Approximate values: calculated results with some random noise added.

For the conduction band discontinuity ΔE_c (positive if higher in PtTeSe) of a bilayer with PtTeSe on top of Mo0.25W0.75S2, approximate r²SCAN+rVV10 with HSE06 band edges yields about -0.41 eV.
Estimated ΔG_seg at grain boundaries for Mg in Ta at 850 K (approximate r2SCAN): -0.44 eV.
Approximate HSE06 | La on Hf's site next to N on O's site in HfSiO4 (I41/amd) (remark: La_Hf–N_O(+1) has rearranged away from the named sites; the host may rearrange around La_Hf–N_O(+1)) | (+1/0) defect level below the bottom of the conduction band | 5.71 eV
For reference, the approximate r2SCAN E_seg,min for the Mo(Sb) alloy at 400 K is about -1.52 eV.
Approximate r2SCAN | the complex formed by a N dopant on an O site and a C dopant on an O site in ordered Hf0.5Zr0.5O2 (Pc, monoclinic, alloy with ordered site occupancy) (remark: a level of C_O–N_O may be missing) | (+3/+1) defect level above the top of the valence band | 2.42 eV
Estimated upper limit on E_mig for 3D diffusion for the Si–vacancy pair moving on the Ti sublattice in anatase titanium dioxide (-4 charge state) (approximate r2SCAN): about 3.1 eV.
For reference, the approximate HSE06 pairing energy (neutral defects, energy cost of separating the pair) for the complex formed by a Ga self-interstitial and a Fe dopant on a Ga site in gallium nitride (remark: Fe_Ga–Ga_i(+1) has rearranged away from the named sites) is about 3.32 eV.
Approximate HSE06 with spin–orbit coupling | the interface of In0.4375Ga0.5625As with In0.3125Al0.6875As on In0.625Al0.375P(110) | valence band discontinuity ΔE_v (positive if higher in In0.4375Ga0.5625As) | 0.30 eV
The approximate HSE06 number for the (0/-1) defect level above the top of the valence band of Ca on Ga's site next to Fe on Ga's site in β-Ga2O3 (C2/m) is about 1.56 eV.
Note that the approximate r²SCAN+rVV10 with HSE06 band edges conduction band discontinuity ΔE_c (positive if higher in SnS2) for SnS2 on ZrNCl is about -0.23 eV.
Within the approximate r²SCAN+rVV10 with HSE06 band edges approximation, the valence band discontinuity ΔE_v (positive if higher in HfS3) for Sb2Te2Se on HfS3 (remark: this method failed a lab check: barrier for holes) takes the value -1.17 eV.
Next is the complex formed by a missing P atom and a Zn dopant on a Ga site in gallium phosphide (remark: v_P can rearrange into a lower defect), where approximate HSE06 puts the pairing energy ((Zn_Ga-v_P) (q = -1) formed from Zn_Ga (q = -1) + v_P (q = 0), energy cost of separating the pair) at about 0.63 eV.
If you need the migration energy (E_m) for three-dimensional transport for the F–vacancy pair moving on the O sublattice in zircon-type ZrSiO4 (+1 charge state) (remark: At the highest saddle the closed shell isn't the lowest electronic state), approximate r2SCAN gives about 3.8 eV.
